ML estimates (not calculations):

1. manganese palladium sulfide (Mn$_{2}$Pd$_{3}$S$_{6}$) (No. 164), (12-31) facet: an ML model of the study of adsorption in HSE06 (starting from r²SCAN's structures) DFT-HSE06 adsorption energy of atomic oxygen 1.51 eV
2. lithium protactinium selenide (Li$_{3}$PaSe$_{4}$) (No. 13), (010) facet: ML-BEEF-vdW, on RPBE's structures H adsorption energy (BEEF-vdW) 0.73 eV
3. praseodymium boride (Pr$_{2}$B) (No. 139), (001) facet: ML-RPBE adsorption energy of atomic nitrogen at the GGA-RPBE level -2.03 eV
4. palladium silicide (PdSi) (No. 62), (011) facet: ML-r2SCAN meta-GGA r²SCAN adsorption energy of S -1.01 eV
5. lanthanum scandium oxide (LaSc$_{2}$O$_{4}$) (No. 227), (110) facet: an ML model of the study of adsorption in HSE06+D4 (starting from r²SCAN's structures) adsorption energy E$_{ads}$ of OH calculated using HSE06 with the D4 dispersion correction -2.59 eV
6. RhCu4Si (Cmmm), (010) surface: ML-BEEF-vdW, on RPBE's structures OH adsorption energy (BEEF-vdW) -0.13 eV
7. ScAg$_{4}$ intermetallic (No. 87), (110) facet: an ML model of the study of adsorption in HSE06+D4 (starting from r²SCAN's structures) ΔE$_{ads}$ of H (HSE06-D4) -0.39 eV
8. Tb$_{2}$Zn$_{6}$SbPd$_{5}$ (No. 123), (100) facet: ML-RPBE adsorption energy of atomic nitrogen at the GGA-RPBE level -0.23 eV